Machine-learning estimates, not calculations

compound	symmetry	case	functional	result
α-Al2O3	-	nitrogen interstitial defect complexed with scandium on the aluminum site	ML-predicted DFT-HSE06	Eb (isolated defects minus complex) for neutral defects 0.4 eV
InGaZnO4	P2/m	tungsten on the indium site complexed with boron on the zinc site, ordered alloy phase	ML-predicted DFT-HSE06	Eb (isolated defects minus complex) for B_Zn^{+} + W_In^{3+} → (B_Zn–W_In)^{4+} -0.45 eV